Compound; Space group; Theory; Electron effective mass for density of states calculations [m0]
Li3Bi2ScS6; C2/m; ML-r2SCAN+rVV10; 1.3
Na3GdSb2; P-3m1; ML-DFT (r2SCAN); 1.4
LiCoPtS4; Fdd2; ML-HSE06 + spin-orbit coupling; 1.8
AuVO4; Cc; ML-r2SCAN+rVV10; 4
C3H10ClSO3; P212121; ML-r2SCAN+rVV10; 5
La3ScN4; P21; ML-DFT (r2SCAN); 0.9
Cr2As4O13; P21/c; ML-r2SCAN+U; 4
Sc8Se5S15O52; P21/m; ML-r2SCAN+rVV10; 8
C16H20CoN14S2; P-1; ML-r2SCAN+rVV10; 12
LuBiO4; I41/a; ML-DFT (r2SCAN); 0.3
V3Ag9Te8S4; P-43m; ML-r2SCAN+rVV10; 7
Ba3Dy4Mg2Al6S20; Cc; ML-DFT (r2SCAN); 2.6
C16H17NHf; P21/m; ML-r2SCAN+rVV10; 6
C6H14F4N2O2Zr; P-1; ML-r2SCAN+rVV10; 15
V2(PO4)3; R-3; ML-r2SCAN+U; 9
Pt2CdSnSe2S2; C2; ML-DFT (r2SCAN); 0.5